| compound | symmetry | case | method | remark | result |
|---|---|---|---|---|---|
| hexagonal Zr | P6/mmm, No. 191 | dilute Ru dopant | ML-r2SCAN | - | heat of solution from its element 0.29 eV |
| Ti-Zr-Cu amorphous alloy (23 at.% Zr and 6 at.% Cu, balance Ti) | - | - | ML-r2SCAN | a learned potential made the glass | density 5.32 g/cm³ |